Neural-network predictions for real and hypothetical materials:

ML-HSE06+SOC run on Pd/Si0.875Ge0.125 on Si0.75Ge0.25(110) (remark: this method failed a lab check) finished: valence band offset (Pd relative to Si0.875Ge0.125) = 0.03 eV